Surrogate-model predictions

Compound, Space group, System, Theory, Result
monoclinic HfO2, -, Be substituting for Hf next to a F_i interstitial, ML-HSE06, binding energy (positive if they attract) (Be_Hf(0) + F_i(-1) → Be_Hf–F_i(-1)) 1.98 eV
SiC, P63mc, "Au(Si) diffusing via V(Si) in charge state -1, 4H", ML-r2SCAN, migration barrier 4.55 eV